These calculated values have been blurred a little, so none is exact.

The value we adopt for the approximate r²SCAN ΔE_seg (Si0.75Ge0.25 bulk → interface) of substitutional Se on Ge or Si sites at the Si0.75Ge0.25/Si(001) interface (1.69 × 10¹⁴ atoms per square centimeter) (remark: the alloy is an ordered stand-in) is about 0.00 eV.
In this work, the binding energy of the complex ((Ta_{Zr}-V_{Zr}) (q = 0) formed from Ta_{Zr} (q = +1) + V_{Zr} (q = -1), isolated defects minus complex) for Ta on Zr's site next to a vacancy of Zr in monoclinic ZrO2 (P21/c) (remark: the host may rearrange around Ta_Zr–v_Zr(0); the host may rearrange around v_Zr(-1); v_Zr can rearrange into a lower defect) at the approximate HSE06 level is 0.03 eV.
Evaluating the binding energy of the complex (neutral pair from neutral constituents, isolated defects minus complex) for F on O's site next to a vacancy of O in theta-Al2O3 (C2/m) with approximate HSE06 gives about 0.6 eV.
Modelling Cu migration by the vacancy mechanism in MgO (Fm-3m, rock-salt, on Mg's site, paired with a vacancy of Mg, charge -2, unpaired electrons: 1) (remark: The lowest form has the vacancy as far from the guest as the definition allows, so they may repel, and be kept together only by the definition) with approximate HSE06, one finds that the maximum E_saddle among steps that move the dopant is 1.15 eV.
Using approximate r2SCAN+rVV10, we find that the work per unit area to rigidly separate the interface for monolayer α-In2Se3 (tetrahedral In down) on a Rh(111) electrode is 0.81 J/m^2.
We report the approximate r²SCAN ΔE_seg (In0.5Ga0.5As bulk → interface) for a substitutional Ge impurity (Ga or In site) at the In0.5Ga0.5As/InP(001) interface (0.72 × 10¹⁴ atoms per square centimeter) as about 0.06 eV.
In the approximate r²SCAN description of O on F's site next to a vacancy of F in CaF2 (Fm-3m), the lowest total energy found for defects 4.71 Å apart minus that of the nearest pair in the 0 charge state is 0.19 eV.
The short answer is that the approximate HSE06 transition level ε(-4/-3) measured from the VBM for a titanium atom occupying a hafnium lattice site paired with an oxygen self-interstitial in m-hafnia is about 5.20 eV.
The approximate HSE06 functional places the transition level ε(-4/-2) measured from the VBM for a germanium atom occupying an aluminum lattice site paired with a nitrogen self-interstitial in w-aluminum nitride (remark: the host may rearrange around Ge_Al–N_i(-4); Ge_Al–N_i(-4) may not be converged) at 5.4 eV.
Property: ΔE_seg (bulk Si → interface); system: substitutional Zn on Ge or Si sites at the Si0.5Ge0.5/Si(111) interface (1.95 × 10¹⁴ atoms per square centimeter) (remark: the alloy is an ordered stand-in); approximate r²SCAN value: -0.51 eV.
Method: approximate r2SCAN+rVV10 with HSE06 band edges; property: conduction-band edge of GaSe above that of HfSeS; structure: the GaSe/HfSeS vdW heterojunction; value: about 1.66 eV.
The entry for Al_Ge at the GaAs/Ge(001) heterointerface (1.55 × 10¹⁴ atoms per square centimeter) records the approximate r²SCAN ΔE_seg (bulk Ge → interface) as -0.67 eV.
We report the approximate r²SCAN ΔE_seg (Si0.5Ge0.5 bulk → interface) for substitutional P on Ge or Si sites at the Si0.5Ge0.5/Si(001) interface (0.84 × 10¹⁴ atoms per square centimeter) (remark: the alloy is an ordered stand-in) as -0.1 eV.
[approximate r2SCAN+rVV10 with HSE06 band edges] The valence-band edge of GeTe above that of MoSe2 for the GeTe(11-20) (R3m)/MoSe2(0001) (P63/mmc) interface is 0.57 eV.
Here the valence-band edge of Hg0.5Zn0.125Mg0.375S0.375Se0.5Te0.125 above that of Zn0.125Cd0.5625Mg0.3125S0.5Se0.5 for a Hg0.5Zn0.125Mg0.375S0.375Se0.5Te0.125/Zn0.125Cd0.5625Mg0.3125S0.5Se0.5 heterostructure on InP(001) is given by approximate HSE06 with spin–orbit coupling as 0.8 eV.
